Output of a DFT surrogate for real and hypothetical materials

Compound, Space group, Case, Functional, Isochoric heat capacity [MJ/(m³ K)]
Gd3SbO3, C2/m, absolute temperature 300 K, ML-DFT (r2SCAN), 1.9
SnCoF2, P222, absolute temperature 300 K, ML-DFT (r2SCAN), 2.4
In2SiS, I-42d, at 300 K, ML-r2SCAN+rVV10, 1.4
Sc5CuSe8, F-43m, absolute temperature 300 K, ML-DFT (r2SCAN), 1.6